crystal & functional & remark & result \\
\hline
film of BiInO$_3$ (010) on cubic HfO$_2$ (110) & ML-r2SCAN+rVV10 with HSE06 band edges & - & valence band discontinuity ΔE$_v$ (positive if higher in BiInO$_3$) 0.44 eV \\
Hg0.0625Cd0.9375S/Al0.625Ga0.375Sb on InP(110) & ML-HSE06 + SOC & this method failed a lab check & valence band discontinuity ΔE$_v$ (positive if higher in Hg$_{0.0625}$Cd$_{0.9375}$S) -2.00 eV \\